{"compound": "amorphous Mg/La-doped B2O3 (17 cation % Mg and 7 cation % La)", "method": "ML-DFT (r2SCAN)", "remark": "a learned potential made the glass", "static dielectric constant": 6.22}
{"compound": "a-B:H (33 at.% H, ρ = 1.435 g/cm³)", "method": "ML-DFT (r2SCAN)", "remark": "a learned potential made the glass", "static dielectric constant": 6.42}
{"compound": "amorphous germanium-tellurium-selenium (32 at.% Ge, 6 at.% Te and 62 at.% Se)", "method": "ML-DFT (r2SCAN)", "remark": "a learned potential made the glass", "static dielectric constant": 9.0}
{"compound": "a-ITZO (In:Zn:Sn = 77:16:7)", "method": "ML-DFT (r2SCAN)", "remark": "a learned potential made the glass", "static dielectric constant": 15.8}
{"compound": "amorphous As34Ge16Sb6Te44", "method": "ML-DFT (r2SCAN)", "remark": "a learned potential made the glass", "static dielectric constant": 23.3}
{"compound": "amorphous aluminum-germanium-selenium-sulfur (46 at.% Al, 32 at.% Ge, 18 at.% Se and 4 at.% S)", "method": "ML-DFT (r2SCAN)", "remark": "a learned potential made the glass", "static dielectric constant": 14.5}
{"compound": "a-Te-Nb-Ta-Ti-O (cation ratio Te:Nb:Ta:Ti = 38:32:19:11)", "method": "ML-DFT (r2SCAN)", "remark": "a learned potential made the glass", "static dielectric constant": 23.5}
{"compound": "amorphous La51Fe16W33 at 2.561 g/cm³", "method": "ML-DFT (r2SCAN)", "remark": "a learned potential made the glass", "static dielectric constant": 17.5}